Learned estimates of DFT results for known or invented materials (not first-principles results)

[ML-r²SCAN+U and HSE06] SrZnMgF₆ (strontium zinc magnesium fluoride) (space group P4/mmm): electronic dielectric constant = 1.98
[ML-r²SCAN+U] BiMg2SO6 (space group Cmcm): m_h = 4.0 m_e
[ML-r2SCAN] OsO2 on AlN(0001): interfacial energy γ = -3.50 J/m2
[ML-r2SCAN] Cr₂AlO (chromium aluminum oxide) (space group P4/mmm): E_f = -0.97 eV/atom
[ML-r²SCAN+rVV10] tetragonal NbAs(001) on top of trigonal SiO₂(10-10) (remark: this method failed a lab check): work of interfacial separation = 3.35 J/m2
[ML-r2SCAN] bcc molybdenum, isolated Ba solute atom: dissolution energy from the elemental solute = 6.23 eV
[ML-r2SCAN] intermetallic LaCaRh₄ (space group F-43m): unscreened plasma frequency = 4.31 eV
[ML-PBEsol] intermetallic Ba₂Ag₃ZnAl₄ (space group P-4m2): modulus of rigidity (G) = 20.6 GPa
[ML-r2SCAN] crystalline HfSrN2 on amorphous HfO2 (remark: a learned potential made the glass; this method failed a lab check): effective work function = 3.66 eV
[ML-r²SCAN+rVV10 with HSE06 band edges] ML MoSe₂ on a HfN(100) electrode (remark: this method failed a lab check): n-type Schottky barrier height = 0.45 eV
[ML-RPBE] Sr₃AlP₃ (strontium aluminum phosphide) (space group Cmce), (001) surface plane: CO adsorption energy (RPBE) = -0.36 eV
[ML-r²SCAN+rVV10 with HSE06 band edges] tetragonal Ba₄As₂O(001)/rhombohedral RbDyS₂(11-20) interface (remark: 4f levels left out): valence band offset (Ba₄As₂O relative to RbDyS₂) = 1.74 eV
[ML-PBEsol] intermetallic Ba₈Ni₂Cu (space group C2/m): E_f = 0.06 eV/atom
[ML-HSE06] TiO₂ (titanium(IV) oxide) (space group Pa-3), (100) surface plane, from the bulk band edges: ionization potential (IP) = 8.45 eV
[ML-r2SCAN] intermetallic Sc₆Ti₄Fe₅Mo (space group Amm2): modulus of rigidity (G) = 38.5 GPa
[ML-r²SCAN+rVV10] amorphous Al47La20N19Zr14 oxide (remark: a learned potential made the glass): E_form = -3.18 eV/atom